These calculated values have been blurred a little, so none is exact.

Note that the approximate HSE06 with spin–orbit coupling hole barrier from the first layer into the second for the junction between InₓGa₁₋ₓP (x = 0.6875) and AlₓGa₁₋ₓAs (x = 0.9375) on Al₀.₉₃₇₅Ga₀.₀₆₂₅As(110) is 0.09 eV.
This section concerns a lanthanum–titanium defect pair (La_Al–Ti_Al) in sapphire (Al₂O₃), whose transition level above valence band (+2/+1) in approximate HSE06 is 0.1 eV.
As for a film of TbPO₄(100) on HfSiO₄(100) (remark: 4f levels left out), the conduction offset (film less substrate) with approximate r2SCAN+rVV10 with HSE06 band edges comes out at about 0.50 eV.
For a WSSe/PtSeTe heterobilayer, approximate r2SCAN+rVV10 with HSE06 band edges gives the electron barrier from the lower sheet into the upper as about 0.68 eV.
